formula & functional & remark & result \\
\hline
β-Al$_{0.75}$In$_{0.25}$GaO$_{3}$–β-Al$_{0.5}$In$_{0.5}$GaO$_{3}$ heterointerface, pseudomorphic on β-Al$_{0.5}$Ga$_{1.5}$O$_{3}$(010) & an ML model of a dielectric-dependent hybrid + SOC & this method failed a lab check & E$_{v}$(β-Al$_{0.75}$In$_{0.25}$GaO$_{3}$) - E$_{v}$(β-Al$_{0.5}$In$_{0.5}$GaO$_{3}$) -0.2 eV \\
SrZr0.25Ti0.75O3/NaSbO3 on NaNbO3(001) & an ML model of a dielectric-dependent hybrid + SOC & this method failed a lab check & E$_{v}$(SrZr$_{0.25}$Ti$_{0.75}$O$_{3}$) - E$_{v}$(NaSbO$_{3}$) 0.9 eV \\